A fitted model's guesses for known or invented materials (not simulated directly).

Li3La2Ta4O12 (lithium lanthanum tantalum oxide) (space group Cmmm, #65), (1 0 0)-oriented surface; ML-r²SCAN; work function: 2.34 eV
Cu3Pd2S (space group Cmcm), (130) surface; ML-r2SCAN+rVV10; work function: 4.95 eV
CoMn2S4 (cobalt manganese sulfide) (space group C2/m, #12), (1 1 -1)-oriented surface; ML-r²SCAN; work function: 5.44 eV
GdNiSi3 (gadolinium nickel silicide) (space group Cmmm, #65), (0 1 0)-oriented surface; ML-r2SCAN+rVV10; work function: 5.09 eV
La3Pd2Tl3 (space group P-62m), (11-21) surface; ML-r2SCAN+rVV10; work function: 3.38 eV
Ca-Ag-In compound Ca3Ag4In (space group R-3m, #166), (01-15)-oriented surface; ML-r2SCAN+rVV10; work function: 3.04 eV
V3Mn3Fe4Co2Ag2 (space group F-43m), (110) surface; ML-r²SCAN; work function: 4.50 eV
AgCu4ZnO8 (silver copper zinc oxide) (space group Cm, #8), (0 1 0)-oriented surface; ML-r²SCAN; work function: 6.08 eV
Ca2BiF2 (calcium bismuth fluoride) (space group I4/mmm, #139), (3 3 2)-oriented surface; ML-r2SCAN+rVV10; work function: 3.41 eV
Cu8Ga2Nd4Sn4Tm3(1 3 1) (space group Fmm2, #42); ML-r²SCAN; work function: 3.71 eV
B4OSb3(0 0 1) (space group P4/nmm, #129); ML-PBEsol; work function: 4.69 eV
La-Ag-Cr compound LaAgCr2 (space group Cmcm, #63), (1 5 0)-oriented surface; ML-r²SCAN; work function: 3.27 eV